{"compound": "amorphous Sb31In22Te47", "method": "ML-r2SCAN+D3", "remark": "a learned potential made the glass", "predicted band gap excluding tail states [eV]": 1.03}
{"compound": "a-As20Si8S37Te35", "method": "ML-r2SCAN+D3", "remark": "a learned potential made the glass", "predicted band gap excluding tail states [eV]": 1.39}
{"compound": "a-Sb38Te62", "method": "ML-r2SCAN+D3", "remark": "a learned potential made the glass", "predicted band gap excluding tail states [eV]": 0.93}
{"compound": "amorphous Ge56Sb2Se35Te7", "method": "ML-r2SCAN+D3", "remark": "a learned potential made the glass", "predicted band gap excluding tail states [eV]": 1.25}
{"compound": "a-Si24Sb5Se57Te14", "method": "ML-HSE06 hybrid DFT", "remark": "a learned potential made the glass", "predicted band gap excluding tail states [eV]": 2.36}
{"compound": "amorphous Ge16Si59S25", "method": "ML-HSE06 hybrid DFT", "remark": "a learned potential made the glass", "predicted band gap excluding tail states [eV]": 2.00}
{"compound": "amorphous 51.4Y2O3-35.5Sc2O3-13.1TeO2 (mol%)", "method": "ML-HSE06 hybrid DFT", "remark": "a learned potential made the glass", "predicted band gap Eg including band-tail states [eV]": 4.56}
{"compound": "amorphous As29Se71", "method": "ML-r2SCAN+D3", "remark": "a learned potential made the glass", "predicted band gap excluding tail states [eV]": 1.63}
{"compound": "a-Al0.83Y0.17O0.75N0.5", "method": "ML-r2SCAN meta-GGA", "remark": "a learned potential made the glass", "predicted band gap Eg including band-tail states [eV]": 2.99}
{"compound": "a-GeO1.381N0.413", "method": "ML-HSE06 hybrid DFT", "remark": "a learned potential made the glass", "predicted band gap Eg including band-tail states [eV]": 3.50}
{"compound": "amorphous Y56Si25Al14Ti5 oxynitride with 36% N", "method": "ML-r2SCAN meta-GGA", "remark": "a learned potential made the glass", "predicted band gap Eg including band-tail states [eV]": 2.86}
{"compound": "a-Si16S16Se68", "method": "ML-r2SCAN+D3", "remark": "a learned potential made the glass", "predicted band gap excluding tail states [eV]": 1.96}
{"compound": "a-Mg0.4Si0.36La0.24O0.74N0.493", "method": "ML-r2SCAN meta-GGA", "remark": "a learned potential made the glass", "predicted band gap Eg including band-tail states [eV]": 2.81}
{"compound": "amorphous Si68Mg32 oxynitride with 40% N", "method": "ML-HSE06 hybrid DFT", "remark": "a learned potential made the glass", "predicted band gap Eg including band-tail states [eV]": 4.24}
{"compound": "amorphous 25.8Al2O3-42.8SiO2-31.4SrO (mol%)", "method": "ML-r2SCAN meta-GGA", "remark": "a learned potential made the glass", "predicted band gap Eg including band-tail states [eV]": 4.27}
{"compound": "amorphous 29.7Al2O3-28.8Ta2O5-30.5MgO-11Ga2O3 (mol%)", "method": "ML-HSE06 hybrid DFT", "remark": "a learned potential made the glass", "predicted band gap Eg including band-tail states [eV]": 4.98}
{"compound": "amorphous Si76Sc24 oxynitride with 18% N", "method": "ML-HSE06 hybrid DFT", "remark": "a learned potential made the glass", "predicted band gap Eg including band-tail states [eV]": 4.58}
{"compound": "a-Ge34Te56Se10", "method": "ML-HSE06 hybrid DFT", "remark": "a learned potential made the glass", "predicted band gap excluding tail states [eV]": 1.30}
{"compound": "amorphous 33.3Ta2O5-33.3SrO-33.3SiO2 (mol%)", "method": "ML-HSE06 hybrid DFT", "remark": "a learned potential made the glass", "predicted band gap Eg including band-tail states [eV]": 4.96}
{"compound": "amorphous 58.9Ta2O5-38.7SiO2-2.4Al2O3 (mol%)", "method": "ML-HSE06 hybrid DFT", "remark": "a learned potential made the glass", "predicted band gap Eg including band-tail states [eV]": 4.78}
{"compound": "amorphous Al66Y20Si14 oxide", "method": "ML-HSE06 hybrid DFT", "remark": "a learned potential made the glass", "predicted band gap Eg including band-tail states [eV]": 5.40}
{"compound": "a-Si0.88Sr0.12O1.144N0.49", "method": "ML-r2SCAN meta-GGA", "remark": "a learned potential made the glass", "predicted band gap Eg including band-tail states [eV]": 3.50}
{"compound": "amorphous 81Ga2O3·19Sc2O3", "method": "ML-r2SCAN meta-GGA", "remark": "a learned potential made the glass", "predicted band gap Eg including band-tail states [eV]": 3.35}
{"compound": "amorphous 64.9SiO2-25.7Y2O3-9.5Ta2O5 (mol%)", "method": "ML-HSE06 hybrid DFT", "remark": "a learned potential made the glass", "predicted band gap Eg including band-tail states [eV]": 5.35}